Estimates, from a fitted model

For each compound: ML-estimated electron affinity χ [electron-volts]; ML-estimated Debye temperature Θ_D [K]; ML-estimated band gap [electron-volts]
MoH6CNF3 (Pc) = 2.94 307 3.20
cadmium fluoride (CdF) = 4.16 222 2.41
Rb4GeBr6 = 1.57 132 3.67
CH6NSiBr3 = 2.39 181 4.30
SiGe2Te2Se2 = 4.12 165 1.11